crystal & symmetry & method & result \\
\hline
tetragonal TlCaAu$_{5}$As$_{2}$ & P4/mmm & ML-DFT-r2SCAN & longitudinal speed of sound 2.74 km s⁻¹ \\
tetragonal Cd$_{2}$HgSiTe$_{4}$ & I-42m & ML-r2SCAN+rVV10 & sound velocity v$_{T}$ (shear mode) 1.50 km s⁻¹ \\
orthorhombic Co$_{2}$Ir$_{5}$Pt & Immm & ML-DFT-r2SCAN & magnetization 0.337 T \\
cubic Na$_{3}$In$_{2}$V$_{3}$O$_{12}$ & Ia-3d & ML-DFT-HSE06 & predicted min. direct gap 4.84 eV \\